orthorhombic ZrZnGaFe [Cmce, orthorhombic] was studied in ML-r2SCAN meta-GGA, where its reflectance (633 nm) equals 52.9 %.
Sc2MgSiC [P4/mmm] was studied in ML-r2SCAN meta-GGA, where its resistivity times mean free path along worst axis equals 75 ×10⁻¹⁶ Ω m².
Within ML-HSE06 + SOC, the In$_{0.125}$Al$_{0.4375}$Ga$_{0.4375}$Sb/In$_{0.25}$Al$_{0.6875}$Ga$_{0.0625}$As interface grown on InAs$_{0.4375}$P$_{0.5625}$(001) is found to have a predicted first layer's gap of 0.93 eV.
Within ML-r2SCAN meta-GGA, hexagonal CrAg$_3$ [P6$_3$/mmc, hexagonal] is found to have a spin polarisation of current of 18 %.
rhombohedral Sr$_2$AsN [R$\bar{3}$m, rhombohedral] was studied in ML-r2SCAN meta-GGA, where its hydrostatic bulk modulus equals 49 GPa.
monoclinic Ti$_{15}$VSi$_{16}$ [Cm, monoclinic] was studied in ML-r2SCAN meta-GGA, where its elastic constant (C13) equals 74 GPa.
trigonal Ti$_4$Si$_2$CN [P$\bar{3}$m1, trigonal] was studied in ML-r2SCAN meta-GGA, where its permittivity at 633 nm (ε1) equals 3.4.
Within ML-r2SCAN meta-GGA, tetragonal YCoP$_2$ [P4/nmm, tetragonal] is found to have a resistivity times mean free path along worst axis of 53 ×10⁻¹⁶ Ω m².